Surrogate-model predictions for real and hypothetical materials:

Crystal; Symmetry; Case; Theory; Result
Pr2Ir2O7Cl2; P2/m; at 300 K; ML-DFT-r2SCAN; lattice thermal conductivity κL for 100 nm grains 2.97 W/m-K
Nb4V2Mo5; Ibam; -; ML-DFT-r2SCAN; luminous transmittance of a 10 nm thick film 15.5 %
hexagonal ZrC6N; P6_3mc; -; ML-DFT-r2SCAN; energy of cohesion 6.74 eV atom⁻¹
triclinic PuMoBr7; P1; -; ML-r2SCAN+rVV10; energy gain of the FM state over the most stable alternative spin configuration -5 meV per magnetic atom